Values estimated by a neural network for known or invented materials

Formula; Symmetry; Method; Result
C6H18I4O2Pb; P21/c; ML-r²SCAN+rVV10; electron mass parallel to the c-axis 0.33 m0
Cs2NaFeH6; P-3m1; ML-r²SCAN and HSE06; index of refraction 1.68